Estimated by a model fitted to DFT

[ML-estimated HSE06] bixbyite In2O3 [Ia-3], S on O's site next to a vacancy of In (remark: shallow levels aren't counted): transition level above valence band (+3/+2) = 1.68 eV
[surrogate HSE06] diamond cubic Si [Fd-3m], Bi on Si's site next to Mo on Si's site (remark: shallow levels aren't counted): transition level above valence band (+2/+1) = 0.21 eV